Ba2AgRuO6 [Fm-3m] by ML-r²SCAN -> opaque-surface solar absorptance α_sol 65.4 %
MnBaP2 [P6_3/mmc] by ML-r²SCAN -> opaque-surface solar absorptance α_sol 60.5 %
Ba14Sr7YZn16Ir [Cmme] by ML-r²SCAN -> opaque-surface solar absorptance α_sol 38.8 %
AlIn2Se [P-4] by ML-r²SCAN+rVV10 -> opaque-surface solar absorptance α_sol 46.8 %
CdScNi [P-43m] by ML-r²SCAN+rVV10 -> opaque-surface solar absorptance α_sol 43.0 %
Ta2InSi [Amm2] by ML-r²SCAN -> opaque-surface solar absorptance α_sol 46.9 %
CrCoP2 [Pmn21] by ML-r²SCAN -> opaque-surface solar absorptance α_sol 49.8 %
CaSc4PbSe3S3 [Cm] by ML-r²SCAN+rVV10 -> opaque-surface solar absorptance α_sol 63.8 %
Ba2MgSb3Ca4 [P-4m2] by ML-r²SCAN -> opaque-surface solar absorptance α_sol 66.8 %
LaAuSi [P63/mmc] by ML-r²SCAN -> opaque-surface solar absorptance α_sol 50.6 %
Nb2VZn [P4/mmm] by ML-r²SCAN -> opaque-surface solar absorptance α_sol 38.6 %
La4In2NiAu3 [P4/mbm] by ML-r²SCAN -> opaque-surface solar absorptance α_sol 40.7 %
AlMgB4 [P6/mmm] by ML-r²SCAN -> opaque-surface solar absorptance α_sol 40.1 %
GaRhSn [P6_3/mmc] by ML-r²SCAN -> opaque-surface solar absorptance α_sol 37.4 %
CaLaAuGe [F-43m] by ML-r²SCAN -> opaque-surface solar absorptance α_sol 43.4 %
Mg9Ga12Cu4Ni9 [P4/mmm] by ML-r²SCAN -> opaque-surface solar absorptance α_sol 31.7 %
Sr2NiPt [I4/mmm] by ML-r²SCAN+rVV10 -> opaque-surface solar absorptance α_sol 49.2 %
Al3Mn [Pmmm] by ML-r²SCAN -> opaque-surface solar absorptance α_sol 40.0 %
CaLa3Rh8 [R3m] by ML-r²SCAN -> opaque-surface solar absorptance α_sol 35.7 %
Cu3RuGa2 [P2/m] by ML-r²SCAN -> opaque-surface solar absorptance α_sol 40.6 %
DyMgIn [P-62m] by ML-r²SCAN -> opaque-surface solar absorptance α_sol 40.5 %
Ga4Fe4B7As7 [Cmmm] by ML-r²SCAN -> opaque-surface solar absorptance α_sol 50.2 %
Sc3Si6SbPd4Se2 [Amm2] by ML-r²SCAN -> opaque-surface solar absorptance α_sol 46.4 %
YRh [P4/mmm] by ML-r²SCAN -> opaque-surface solar absorptance α_sol 40.4 %